{"formula": "platinum dinitride", "sg": "Pa-3, #205", "case": "O on the N site", "xc": "ML-r2SCAN with HSE06 band edges", "remark": "further charges may be stable", "transition level ε(+/0) measured from the VBM [eV]": 1.61}
{"formula": "KC3O4N3", "sg": "C2/m", "case": "F on O's site", "xc": "ML-hybrid DFT (HSE06)", "remark": "further charges may be stable", "transition level ε(+/0) measured from the VBM [eV]": 0.41}
{"formula": "NaSrSb", "sg": "Pnma, #62", "case": "Na interstitial", "xc": "ML-r2SCAN with HSE06 band edges", "remark": "further charges may be stable", "transition level ε(+/0) measured from the VBM [eV]": 1.54}
{"formula": "Cu2GaAlO4", "sg": "P-3m1, #164", "case": "Si on the Al site", "xc": "ML-hybrid DFT (HSE06)", "remark": "further charges may be stable", "transition level ε(+/0) measured from the VBM [eV]": 2.85}